Estimated by a model fitted to DFT

* cubic Si(100)/cubic SrSe(100): estimated r2SCAN+rVV10 work of separation 0.58 J m-2
* tetragonal ZnSiAs2(110)/tetragonal ZnSnP2(110): estimated r2SCAN+rVV10 work of separation 1.86 J m-2
* trigonal CaMg2N2(0001)/tetragonal CdSnAs2(101): estimated r2SCAN+rVV10 work of separation 0.65 J m-2
* cubic ZrN(100)/tetragonal AlGaAs2(112) [zincblende (110)]: estimated r2SCAN+rVV10 (remark: this method failed a lab check: work of separation) work of separation 1.29 J m-2
* monoclinic Ni3Sn4(001)/tetragonal Sn(100): estimated r2SCAN+rVV10 work of separation 1.39 J m-2
* Re(0001) on ZrSi2(001) (C49 structure): estimated r2SCAN+rVV10 (remark: this method has passed no lab check, and failed one on pairs that react) work of separation 4.11 J m-2
* cubic ThO2(111)/monoclinic BaO2H2(001): estimated r2SCAN+rVV10 work of separation 0.97 J m-2
* cubic Al(111)/rhombohedral KNdS2(10-14): estimated r2SCAN+rVV10 (remark: this method failed a lab check: work of separation) work of separation 0.62 J m-2
* cubic Si(111)/cubic YPtSb(110): estimated r2SCAN+rVV10 work of separation 2.4 J m-2
* cubic ScNi2(100)/cubic Pt(100): estimated r2SCAN+rVV10 work of separation 5.59 J m-2
* Pnma Pt2Ge3(100) on P63mc AlN(10-10): estimated r2SCAN+rVV10 (remark: this method failed a lab check: work of separation) work of separation 1.85 J m-2
* orthorhombic WTe2(001)/tetragonal Sn(100): estimated r2SCAN+rVV10 work of separation 0.4 J m-2
* I4/mmm Mn2Au(001) on Pm-3m HoHg(100): estimated r2SCAN+rVV10 work of separation 2.75 J m-2
* cubic HfN(100)/cubic TiRe(111): estimated r2SCAN+rVV10 work of separation 3.8 J m-2
* Pnnm PtGe2(110) on Pm-3m YPd3(110): estimated r2SCAN+rVV10 work of separation 3.09 J m-2
* cubic LaCd(100)/cubic TmIn3(100): estimated r2SCAN+rVV10 work of separation 2.06 J m-2
* SiC(110) (F-43m)/hexagonal NaO(10-10): estimated r2SCAN+rVV10 work of separation 1.99 J m-2
* tetragonal MoO2(100)/orthorhombic BaBr2(001): estimated r2SCAN+rVV10 (remark: this method failed a lab check: work of separation) work of separation 0.36 J m-2
* orthorhombic CoB(210)/cubic ThTe(110): estimated r2SCAN+rVV10 work of separation 2.9 J m-2
* P63/mmc PtSb(10-11) on Pnma Pt2Ge3(201): estimated r2SCAN+rVV10 work of separation 2.01 J m-2
* hexagonal Ru(0001)/monoclinic Pt3Si(10-1): estimated r2SCAN+rVV10 work of separation 3.92 J m-2
* Fm-3m Ag(100) on Immm Li2PdO2(011): estimated r2SCAN+rVV10 (remark: this method failed a lab check: work of separation) work of separation 0.92 J m-2
* tetragonal MoSi2(101)/orthorhombic HfGe2(010): estimated r2SCAN+rVV10 work of separation 2.81 J m-2
* hexagonal CdS(10-10)/tetragonal CaO2(001): estimated r2SCAN+rVV10 work of separation 0.4 J m-2
* tetragonal Sn(110)/cubic YB6(110): estimated r2SCAN+rVV10 work of separation 1.54 J m-2
* tetragonal InBi(001)/cubic Si(111): estimated r2SCAN+rVV10 (remark: this method failed a lab check: work of separation) work of separation 1.23 J m-2
* Im-3m Li(100) on Pm-3m NiAl(111): estimated r2SCAN+rVV10 work of separation 2.5 J m-2
* Co(0001) on AlPO4(10−12) (berlinite structure): estimated r2SCAN+rVV10 (remark: this method failed a lab check: a work of adhesion's change between two substrates) work of separation 1.14 J m-2
* orthorhombic SrSnO3(010)/cubic RuS2(100): estimated r2SCAN+rVV10 work of separation 1.15 J m-2
* tetragonal Hf5Te4(110)/cubic Ra(110): estimated r2SCAN+rVV10 work of separation 0.83 J m-2
* tetragonal Ti2N(110)/cubic TaN(100): estimated r2SCAN+rVV10 work of separation 4 J m-2
* Im-3m Ta(100) on Pm-3m NiAl(110): estimated r2SCAN+rVV10 work of separation 3.68 J m-2